# Neural-network predictions for known or invented materials (not calculations)

With ML-DFT (r2SCAN), we obtain for Br18F11NbOs3 [No. 14] a clamped-ion dielectric permittivity ε(∞) of 4.18. Calculations on bismuth germanate (100) deposited on hafnium carbide (100) with ML-r2SCAN+rVV10 (remark: this method failed a lab check) yield an interface separation energy of 1.38 J m⁻².